Estimated by a model fitted to DFT

With ML-estimated HSE06 hybrid DFT, we obtain for a Cl–F defect pair (Cl_i–F_O) in theta-Al2O3 (No. 12) (remark: shallow levels aren't counted) a charge-state transition level (2+/+) referenced to the VBM of 1.72 eV.
With ML-estimated HSE06 hybrid DFT, we obtain for a Mg–Ag defect pair (Mg_C–Ag_C) in C (No. 227) (remark: shallow levels aren't counted) a charge-state transition level (+/0) referenced to the VBM of 0.96 eV.